Learned estimates of DFT results for real and hypothetical materials:

ML-r²SCAN run on KBiO(SeO4) (I-4) finished: energy of formation = -1.22 eV/atom
ML-r2SCAN+rVV10 run on YCrGa3PtO11 (P2_12_12_1) finished: energy of formation = -2.06 eV/atom
ML-r²SCAN run on AgMg3Si8 (R3m) finished: energy of formation = 0.08 eV/atom
ML-r2SCAN+rVV10 run on Si10Ge2C3 (P4/mmm) finished: energy of formation = 0.09 eV/atom